These calculated values have been blurred a little, so none is exact

hafnon, HfSiO4, N_O-Ti_Hf pair
functional: approximate HSE06
complex binding energy for total charge +3: 1.46 eV

ZnS (F-43m), Cu hopping via vacancies, zinc-blende, on Zn's site, paired with a vacancy of Zn, charge -3
functional: approximate r2SCAN
remark: The guest and the vacancy have formal charges of one sign, so they may repel, and be kept together only by the definition
migration barrier (in all three dimensions): 1.06 eV